Estimates, from a fitted model

# ML-estimated thermal conductivity [W/(m K)]; ML-estimated tensile modulus [GPa]; ML-estimated volume per atom [Å³ per atom]
Sn0.89In0.11S = 0.71 46 25
strontium gallium selenide (SrGa4Se7) = 0.70 55 25
SrSbSe3PbF = 0.59 49 26
calcium tantalum telluride (CaTaTe3) = 0.87 43 29
Nd2Ge2S7 = 1.08 61 23
KSe2NO4F2 = 0.91 26 15.9
calcium beryllium antimonide (CaBe2Sb2) = 7.3 77 22
rubidium lithium bismuth chloride (Rb2LiBiCl6) = 0.438 26 29